Surrogate-model predictions

Task: estimate the estimated HSE06 result for the V_Zn defect with interstitial O as its nearest neighbour in wurtzite ZnO [P63mc].
Answer: binding energy of the complex formed via v_Zn(+1) + O_i(+1) → v_Zn–O_i(+2) 2.39 eV